Task: estimate the ML-DD-RSH-CAM result for C_O in AgGeSbO₅ (C2/c, monoclinic) (remark: further charges may be stable).
Answer: acceptor ionization energy (−1/0) 2.4 eV

Task: estimate the ML-DD-RSH-CAM result for V_Cu in copper cadmium tin selenide (I-42m, tetragonal) (remark: further charges may be stable).
Answer: acceptor ionization energy (−1/0) 0.0 eV

Q: What does ML-r2SCAN with HSE06 band edges give for Si_As in Cd₇ZnAs₇P (Pba2, orthorhombic) (remark: further charges may be stable)?
A: The acceptor ionization energy (−1/0) is 0.0 eV.

Task: estimate the ML-r2SCAN with HSE06 band edges result for Ni on Ge's site in Bi4Ge3O12 (I-43d) (remark: further charges may be stable).
Answer: acceptor ionization energy (−1/0) 1.2 eV

Q: What does ML-r2SCAN+rVV10 with HSE06 band edges give for Li on Zn's site in ZnTe (P63mc) (remark: further charges may be stable)?
A: The acceptor ionization energy (−1/0) is 0.1 eV.

Q: What does ML-HSE06 give for Cuᵢ in SnPdTi (P-4m2, tetragonal) (remark: further charges may be stable)?
A: The acceptor ionization energy (−1/0) is 0.7 eV.

Task: estimate the ML-r2SCAN with HSE06 band edges result for Tl_S in SnRh₂Tl₂S₆ (P-31m, trigonal) (remark: further charges may be stable).
Answer: acceptor ionization energy (−1/0) 0.9 eV

Task: estimate the ML-HSE06 result for P_Se in YPSe₃ (P2₁, monoclinic) (remark: further charges may be stable).
Answer: acceptor ionization energy (−1/0) 0.8 eV

Task: estimate the ML-HSE06 result for C_As in Al₂Ga₂As₂O₉ (Pbam, orthorhombic) (remark: further charges may be stable).
Answer: acceptor ionization energy (−1/0) 2.2 eV

Q: What does ML-r2SCAN with HSE06 band edges give for V_H in K₂GeN₆H₁₂ (R-3, rhombohedral) (remark: further charges may be stable)?
A: The acceptor ionization energy (−1/0) is 2.7 eV.

Task: estimate the ML-HSE06 result for C on O's site in Ba3Sb2O (Pbam) (remark: further charges may be stable).
Answer: acceptor ionization energy (−1/0) 0.5 eV

Q: What does ML-r2SCAN+rVV10 with HSE06 band edges give for B on C's site in C5H8N2O2 (Pnma) (remark: further charges may be stable)?
A: The acceptor ionization energy (−1/0) is 2.2 eV.